Neural-network predictions for materials that may not exist (not simulated directly)

rubidium silver hafnium oxide (RbAg₃HfO₄) in P1, #1 / ML-r²SCAN+rVV10 / electron effective mass 0.8 m₀